Estimates, from a fitted model

// Au4 C1 F6 O1: ML-estimated atomic volume is 15.53 Å³ per atom
// Nd3Gd3SnO11: ML-estimated atomic volume is 15.69 Å³ per atom